Estimates only: a machine-learned model predicted what each named method would give, and no value below is a calculation or measurement. Some random noise has been added.

For the dopant-decorated vacancy In2V in diamond-cubic germanium, the estimated HSE06 hybrid DFT cluster binding energy (isolated neutral vacancy and dopants minus the neutral cluster) is 2.24 eV.
The E_b for neutral pair from neutral constituents (positive if bound) that estimated HSE06 hybrid DFT assigns to the Ta-Zr pair (Ta_{Ge}–Zr_{Si}) in zinc-blende SiGe (ordered alloy structure) is about 2.08 eV.
The estimated HSE06 hybrid DFT number for the binding energy of the complex (positive = bound) for neutral pair from neutral constituents of Ga_In–Se_O in cubic In2O3 is 0.4 eV.
We report the estimated HSE06 hybrid DFT attachment energy (one extra neutral interstitial joining a neutral cluster, positive if bound) for the defect in diamond cubic Si (Fd-3m) made by adding one carbon atom in an interstitial position to a complex of one vacancy and three Ge on adjoining lattice sites as about 5.38 eV.
